crystal & symmetry & theory & result \\
\hline
Rb$_3$TlB$_4$O$_8$ & R$\bar{3}$m & ML-r2SCANh, of the electrons alone, at long wavelengths & birefringence 0.075 \\
La5Y4Al2Pd3 & Pmm2 & ML-r2SCAN meta-GGA & density 6.03 g/cm³ \\
AlN(11$\bar{2}$0) [P6$_3$mc]/Au(111) [Fm$\bar{3}$m] stack & - & ML-r2SCAN+rVV10 & shortest distance across 2.20 Å \\
InGaHg$_2$Se$_2$ (indium gallium mercury selenide) & R$\bar{3}$ & ML-r2SCAN+rVV10 & resistivity times mean free path along worst axis 171 ×10⁻¹⁶ Ω m² \\
La-Co-Rh compound La$_2$CoRh & Amm2 & ML-r2SCAN meta-GGA & reflectance (633 nm) 58.1 % \\
Mg$_3$IrRu$_2$In$_2$Al & Amm2 & ML-r2SCAN meta-GGA & elastic constant (C33) 168 GPa \\
Au$_2$GaSrO$_4$ (gold gallium strontium oxide) & I$\bar{4}$ & ML-HSE06 hybrid DFT & predicted least direct gap 0.79 eV \\
Tb2YB2BrO6F2 & P21/c & ML-r2SCAN shifted to the HSE06 gap & refractive index at 589 nm (along c) 1.82 \\